formula; space group; theory; result
Co2Ge2OF8; #9; ML-r2SCAN+U; transverse elastic wave velocity v_t 2.13 km/s
MoNi9Ga2V4O21; #15; ML-r2SCAN+U shifted to the HSE06 gap; direct absorption onset at α = 10 μm⁻¹ 2.82 eV
K2BaWSe4; Fddd; ML-r2SCAN+rVV10; single-crystal elastic constant C13 16 GPa
MgS0.4375Se0.4375Te0.125/InAs interface, pseudomorphic on InP(001); -; ML-HSE06+SOC; estimated E_g(MgS0.4375Se0.4375Te0.125) 3.25 eV